Values estimated by a neural network (not simulated directly).

Calculations on amorphous Mo42Nb38B20 oxide with ML-r2SCAN meta-GGA (remark: a learned potential made the glass) yield a low-frequency dielectric constant of 14. Calculations on Al0.8125Ga0.1875P/In0.625Al0.375P on GaAs(001) with ML-HSE06 + spin-orbit coupling (remark: this method failed a lab check) yield a band offset CBM(In0.625Al0.375P) − CBM(Al0.8125Ga0.1875P) of 0.5 eV. Calculations on InAs/HgxMg1−xSe (x = 0.1875), (001) orientation, at the in-plane lattice constant of GaSb with ML-HSE06 + spin-orbit coupling (remark: this method failed a lab check) yield a band offset CBM(Hg0.1875Mg0.8125Se) − CBM(InAs) of 0.8 eV. With ML-r2SCAN+D3, we obtain for amorphous As31Sb7Se62 (remark: a learned potential made the glass) a predicted bandgap energy with band tails omitted of 1.6 eV. With ML-HSE06 hybrid DFT, we obtain for Ti18PN23 in Pm a predicted energy band gap of 0.2 eV. Calculations on InxGa1−xAs (x = 0.875)/In0.125Al0.3125Ga0.5625Sb, (001) orientation, at the in-plane lattice constant of GaAs with ML-HSE06 + spin-orbit coupling (remark: this method failed a lab check) yield a band offset VBM(In0.875Ga0.125As) − VBM(In0.125Al0.3125Ga0.5625Sb) of -0.8 eV. Calculations on Ca3Hf4MnAs8 in C2/m with ML-r2SCAN meta-GGA yield a G of 53 GPa. Calculations on Ga(010) on Ta-terminated Ta2N(0001) with ML-r2SCAN+rVV10 (remark: this method failed a lab check) yield a work of interfacial separation per unit area of 3.9 J/m^2. Calculations on amorphous (SiO2)0.696(B2O3)0.242(ZrO2)0.062 with ML-r2SCAN+rVV10 (remark: a learned potential made the glass) yield a density ρ of 2.2 g/cm³. With ML-r2SCAN meta-GGA, we obtain for Nb3Sn2GeAs3 in P4/nmm a resistivity ρ at 300 K of 64 μΩ·cm. With ML-r2SCAN with HSE06's shift, we obtain for amorphous Sn13As7Se80 (remark: a learned potential made the glass; this method failed a lab check) a predicted E_Tauc of 1.3 eV. With ML-r2SCAN meta-GGA, we obtain for Al alloyed with H (T = 750 K) a free energy change per solute atom on segregation from the bulk to grain boundaries of -0.2 eV. With ML-r2SCAN meta-GGA, we obtain for NbRhCoAl in F-43m a heat of formation of -0.6 eV atom⁻¹. With ML-r2SCAN+rVV10 with HSE06 band edges, we obtain for a selenium-site vacancy (VSe) in Hg2CdSe3 in Cc (in the growth limit that most favours this defect) (remark: further charges may be stable) a defect formation energy E^f for a mid-gap Fermi level of 0.6 eV. With ML-r2SCAN+rVV10, we obtain for I4/mmm In(101) on I41/amd Mg2NF(001) (remark: this method failed a lab check) an interface separation energy of 0.8 J/m^2. Calculations on the Si6Sn8Pt5(001) surface in Cm with ML-r2SCAN meta-GGA yield a surface formation energy of 0.7 J/m^2. Calculations on amorphous Si90Lu10 oxynitride with 25% N with ML-r2SCAN+rVV10 (remark: a learned potential made the glass) yield a density ρ of 3.1 g/cm³. Calculations on the PaPd4Pt(110) surface in F-43m with ML-BEEF-vdW, on RPBE's structures yield a ΔE_ads of S* (DFT, BEEF-vdW) of -2.0 eV. With ML-r2SCAN meta-GGA, we obtain for Zr18C10N7 in P-31m a predicted energy band gap of 0.0 eV. With ML-HSE06 + spin-orbit coupling, we obtain for Si1−xGex (x = 0.90625)/Si1−xGex (x = 0.5625), (001) orientation, at the in-plane lattice constant of Si0.375Ge0.625 (remark: this method failed a lab check) a band offset VBM(Si0.09375Ge0.90625) − VBM(Si0.4375Ge0.5625) of 0.3 eV. With ML-HSE06 + spin-orbit coupling, we obtain for Hg0.125Mg0.875S0.9375Se0.0625/Al0.625Ga0.375As0.6875P0.3125 on GaAs(001) (remark: this method failed a lab check) a band offset CBM(Al0.625Ga0.375As0.6875P0.3125) − CBM(Hg0.125Mg0.875S0.9375Se0.0625) of 0.3 eV. Calculations on InAs1−xPx (x = 0.875)/InxGa1−xAs (x = 0.3125), (001) orientation, at the in-plane lattice constant of InP with ML-HSE06 + spin-orbit coupling (remark: this method failed a lab check) yield a band offset CBM(In0.3125Ga0.6875As) − CBM(InAs0.125P0.875) of -0.2 eV. With ML-r2SCAN with HSE06 band edges, we obtain for Hf3Rh5 on a H-terminated diamond(111) substrate (remark: this method failed a lab check) an n-type SBH of 4.4 eV. Calculations on Pt3Sn on O-terminated diamond(111) with ML-r2SCAN with HSE06 band edges (remark: this method failed a lab check) yield an n-type SBH of 3.7 eV.